Surrogate-model predictions

Calculations on a film of cubic ZnTe(110) on trirutile MgSb2O6(100) with surrogate r2SCAN+rVV10 yield an ideal work of separation of 0.45 J/m2.
With surrogate r2SCAN+rVV10, we obtain for a film of cubic Xe(110) on trigonal BaMg2Bi2(0001) an ideal work of separation of 0.15 J/m2.
With surrogate r2SCAN+rVV10, we obtain for a film of fcc Cu(110) on cubic YSe(100) an ideal work of separation of 1.6 J/m2.
Calculations on a film of monoclinic Ni3Sn4(20-1) on trigonal La2O3(01-11) with surrogate r2SCAN+rVV10 (remark: this method failed a lab check: work of separation) yield an ideal work of separation of 1.37 J/m2.
With surrogate r2SCAN+rVV10, we obtain for Pm-3m Ti3AlN(110) on R-3m LiCoO2(10-14) (remark: this method failed a lab check: work of separation) an ideal work of separation of 3.91 J/m2.
With surrogate r2SCAN+rVV10, we obtain for a film of orthorhombic AlTaO4(010) on orthorhombic PtO2(010) an ideal work of separation of 1.15 J/m2.
Calculations on a film of monoclinic CoGe(001) on cubic GeTe(100) with surrogate r2SCAN+rVV10 (remark: this method failed a lab check: work of separation) yield an ideal work of separation of 2.16 J/m2.
Calculations on Pt(001)/Al-ended V2AlC(0001) with surrogate r2SCAN+rVV10 (remark: this method has passed no lab check, and failed one on pairs that react) yield an ideal work of separation of 5.44 J/m2.
With surrogate r2SCAN+rVV10, we obtain for a film of tetragonal Cu2ZnSnSe4(100) on cubic KMgF3(100) an ideal work of separation of 0.23 J/m2.
With surrogate r2SCAN+rVV10, we obtain for a film of face-centered cubic Ac(111) on rhombohedral Ga2O3(0001) (remark: this method failed a lab check: work of separation) an ideal work of separation of 2.34 J/m2.
With surrogate r2SCAN+rVV10, we obtain for Pnma Ru2Si(001) on Im-3m W(110) an ideal work of separation of 5.07 J/m2.
With surrogate r2SCAN+rVV10, we obtain for a film of δ-TaNi3(001) on β-Co(111) an ideal work of separation of 4.63 J/m2.
With surrogate r2SCAN+rVV10, we obtain for a film of tetragonal Ir3Si(110) on cubic Ir(111) an ideal work of separation of 5.15 J/m2.
With surrogate r2SCAN+rVV10, we obtain for a film of orthorhombic Pd7Se4(100) on polar orthorhombic ZrO2(100) (remark: this method failed a lab check: work of separation) an ideal work of separation of 1.1 J/m2.
Calculations on a film of cubic Co2MnSi(111) on orthorhombic CaAg(111) with surrogate r2SCAN+rVV10 yield an ideal work of separation of 2.59 J/m2.
Calculations on Pnma GdScO3(100) on Pm-3m KTaO3(110) with surrogate r2SCAN+rVV10 yield an ideal work of separation of 2.89 J/m2.
Calculations on Pm-3m PrCd(110) on P6/mmm NbB2(0001) with surrogate r2SCAN+rVV10 yield an ideal work of separation of 3.31 J/m2.
Calculations on a film of lorándite TlAsS2(001) on orthorhombic SrN6(001) with surrogate r2SCAN+rVV10 yield an ideal work of separation of 0.29 J/m2.
With surrogate r2SCAN+rVV10, we obtain for Co(0001) on Sn-ended Zr2SnC(0001) (211 MAX structure) (remark: this method has passed no lab check, and failed one on pairs that react) an ideal work of separation of 3.31 J/m2.
With surrogate r2SCAN+rVV10, we obtain for Pm-3m TiTc(110) on Cmcm Nb2B3(010) an ideal work of separation of 4.4 J/m2.
With surrogate r2SCAN+rVV10, we obtain for a film of rutile-type RuO2(100) on cubic BeSe(110) (remark: this method failed a lab check: work of separation) an ideal work of separation of 1.24 J/m2.
Calculations on a film of cubic TbHg(100) on hexagonal Ta5N6(0001) with surrogate r2SCAN+rVV10 yield an ideal work of separation of 3.32 J/m2.
Calculations on a film of orthorhombic ZnAs(001) on monoclinic SrGeO3(11-1) with surrogate r2SCAN+rVV10 yield an ideal work of separation of 0.61 J/m2.
With surrogate r2SCAN+rVV10, we obtain for a film of cubic MgAu(110) on TaN(10-10) (P-62m) an ideal work of separation of 2.74 J/m2.
Calculations on a film of hexagonal AlB2(0001) on CuAu-type NbIr(110) with surrogate r2SCAN+rVV10 yield an ideal work of separation of 5.02 J/m2.
With surrogate r2SCAN+rVV10, we obtain for a film of monoclinic Ta2Se3(10-1) on cubic Rb2SnCl6(100) (remark: this method failed a lab check: work of separation) an ideal work of separation of 0.24 J/m2.
With surrogate r2SCAN+rVV10, we obtain for a film of cubic HfN(100) on rhombohedral RbLuSe2(11-20) (remark: this method failed a lab check: work of separation) an ideal work of separation of 0.78 J/m2.
Calculations on P63/mmc Be(0001) on I4/mmm In(101) with surrogate r2SCAN+rVV10 yield an ideal work of separation of 1.38 J/m2.
With surrogate r2SCAN+rVV10, we obtain for a film of β-DyH2(111) on rhombohedral LaCuO2(01-12) (remark: this method failed a lab check: work of separation) an ideal work of separation of 1.37 J/m2.
Calculations on Pmn21 WTe2(001) on P63/mmc Nb2AlC(10-10) with surrogate r2SCAN+rVV10 yield an ideal work of separation of 0.89 J/m2.
Calculations on Fe(110)/Ti2N(111) with surrogate r2SCAN+rVV10 (remark: this method has passed no lab check, and failed one on pairs that react) yield an ideal work of separation of 3.59 J/m2.
With surrogate r2SCAN+rVV10, we obtain for a film of anti-K2NiF4-type Ca4Bi2O(001) on hexagonal MgTe(10-10) an ideal work of separation of 0.54 J/m2.